Machine-learning estimates, not calculations

With surrogate r2SCAN+rVV10, we obtain for FeB-type TiB(101) with a CuAu(101) overlayer (remark: this method has passed no lab check, and failed one on pairs that react) a W_sep of 2.98 J/m^2. Calculations on LaOBr(001) with a PdAs2(100) overlayer with surrogate r2SCAN+rVV10 (remark: this method failed a lab check: work of separation) yield a W_sep of 0.46 J/m^2. Calculations on V2AlC(10-10) with a Be(0001) overlayer with surrogate r2SCAN+rVV10 yield a W_sep of 2.31 J/m^2. Calculations on monoclinic HfO2(10-1) with an YSi(010) overlayer with surrogate r2SCAN+rVV10 (remark: this method failed a lab check: work of separation) yield a W_sep of 1.32 J/m^2. With surrogate r2SCAN+rVV10, we obtain for P63/mmc Ti(0001) on P4/mbm KAlF4(001) (remark: this method failed a lab check: work of separation) a W_sep of 0.14 J/m^2. Calculations on Si-terminated FeSi-type CoSi(111) with a Rh(001) overlayer with surrogate r2SCAN+rVV10 (remark: this method has passed no lab check, and failed one on pairs that react) yield a W_sep of 4.78 J/m^2. Calculations on anti-CdI2-type Nb2C(0001) with a Pt(111) overlayer with surrogate r2SCAN+rVV10 (remark: this method has passed no lab check, and failed one on pairs that react) yield a W_sep of 5.98 J/m^2. Calculations on CuZn(110) on TiSi2(001) (C54 structure) with surrogate r2SCAN+rVV10 (remark: this method has passed no lab check, and failed one on pairs that react) yield a W_sep of 2.76 J/m^2. Calculations on AlInP2(100) [zincblende (110)] with an AlInAs2(100) [zincblende (110)] overlayer with surrogate r2SCAN+rVV10 yield a W_sep of 2.09 J/m^2. With surrogate r2SCAN+rVV10, we obtain for Ti-terminated 211 MAX-type Ti2GaC(0001) with a Ti(0001) overlayer (remark: this method has passed no lab check, and failed one on pairs that react) a W_sep of 4.39 J/m^2. Calculations on VIr3(111) with a MoC(10-10) overlayer with surrogate r2SCAN+rVV10 yield a W_sep of 5.34 J/m^2. With surrogate r2SCAN+rVV10, we obtain for TiO2(101) [I41/amd] with a TaO2(110) overlayer (remark: this method failed a lab check: work of separation) a W_sep of 1.38 J/m^2. Calculations on B-type pentoxide-type Ta2O5(100) with an Au(111) overlayer with surrogate r2SCAN+rVV10 (remark: this method failed a lab check: a work of adhesion's change between two substrates) yield a W_sep of 0.59 J/m^2. With surrogate r2SCAN+rVV10, we obtain for AgAlSe2(110) with an YGa2(10-11) overlayer (remark: this method failed a lab check: work of separation) a W_sep of 1.22 J/m^2. With surrogate r2SCAN+rVV10, we obtain for PbO(100) with a TiSi2(001) [Fddd] overlayer (remark: this method failed a lab check: work of separation) a W_sep of 0.58 J/m^2. Calculations on CaMg2Sb2(0001) with a Th(111) overlayer with surrogate r2SCAN+rVV10 (remark: this method failed a lab check: work of separation) yield a W_sep of 1.24 J/m^2.